Surrogate-model predictions

crystal & method & ideal work of separation [J m⁻²] \\
\hline
LaZn(100)/Mg(10-11) stack & estimated r²SCAN+rVV10 & 1.8 \\